CaSi6N8 (Imm2) was studied in ML-r2SCAN, where its high-frequency relative permittivity equals 4.36.
HgGe4O9 (C2) was studied in ML-r2SCAN, where its high-frequency relative permittivity equals 3.64.
Within ML-r2SCAN+U and HSE06, AcAmNb3Al3O15 (R-3) is found to have a high-frequency relative permittivity of 4.19.
Within ML-HSE06, BaPb2Br6 (I4122) is found to have a high-frequency relative permittivity of 4.24.
Within ML-r2SCAN, ZnAl3ThAs5 (P63mc) is found to have an ε_elec from r2SCAN of 10.2.
Within ML-HSE06, Ba2BiNbO6 (R-3) is found to have a high-frequency relative permittivity of 5.08.
Ra2P2S6 (P21/c) was studied in ML-r2SCAN, where its high-frequency relative permittivity equals 4.41.
Within ML-HSE06, C13H16N4O4S (P-1) is found to have a high-frequency relative permittivity of 2.87.
MnSiO4 (Cmmm) was studied in ML-HSE06, where its high-frequency relative permittivity equals 5.43.
CsTi2SbO6 (P-3) was studied in ML-r2SCANh, where its high-frequency relative permittivity equals 3.39.
Within ML-r2SCAN, Mg6Ag2Hg4GeS13 (Cm) is found to have an ε_elec from r2SCAN of 5.59.
Within ML-HSE06, YBiFe6(BO3)8 (P2) is found to have a high-frequency relative permittivity of 4.04.
Within ML-r2SCAN, Y5Tl5Se6S4 (Pna21) is found to have a high-frequency relative permittivity of 7.83.
Within ML-HSE06, Sr2YGaO5 (Cc) is found to have a high-frequency relative permittivity of 3.39.
Within ML-HSE06, C24H32CoN10O10 (P-1) is found to have a high-frequency relative permittivity of 2.70.
Mg2Ge5O12 (I4/mmm) was studied in ML-r2SCAN, where its high-frequency relative permittivity equals 3.43.
CsLi2Sb (Fm-3m) was studied in ML-r2SCAN, where its ε_elec from r2SCAN equals 6.44.
SiPbCF7 (C2/c) was studied in ML-r2SCAN, where its high-frequency relative permittivity equals 2.35.
Within ML-r2SCAN, Zn2TeSe (Pna21) is found to have an ε_elec from r2SCAN of 7.08.
Al2Bi2Mo3Ir2O18 (R3m) was studied in ML-r2SCAN, where its high-frequency relative permittivity equals 7.03.
Within ML-r2SCAN, Na3BN2 (P21/c) is found to have an ε_elec from r2SCAN of 3.13.
Within ML-r2SCAN+U and PBEsol+U, Sr4Mn5C4O22 (C2/m) is found to have a high-frequency relative permittivity of 5.64.
CuAl5O9 (P321) was studied in ML-r2SCANh, where its high-frequency relative permittivity equals 4.17.
Within ML-HSE06, Mo8Se12SO3 (Pnnm) is found to have a high-frequency relative permittivity of 10.7.
AgRhF6 (R-3) was studied in ML-r2SCAN and HSE06, where its high-frequency relative permittivity equals 8.8.
Within ML-HSE06, K3Cu2F7 (I4/mmm) is found to have a high-frequency relative permittivity of 2.24.
Within ML-r2SCAN, α-Li2MnSnS4 is found to have a high-frequency relative permittivity of 4.62.
Within ML-r2SCAN, SrC2 (Cmmm) is found to have an ε_elec from r2SCAN of 3.64.
Within ML-r2SCAN, MgCr3S4 (C2/c) is found to have an ε_elec from r2SCAN of 8.6.
Within ML-HSE06, Al3AsTe3 (Cm) is found to have a high-frequency relative permittivity of 7.62.
Ca5Hg10Te9O6 (P21) was studied in ML-HSE06, where its high-frequency relative permittivity equals 7.93.
Within ML-HSE06, FrIn(SO4)2 (P-3) is found to have a high-frequency relative permittivity of 2.45.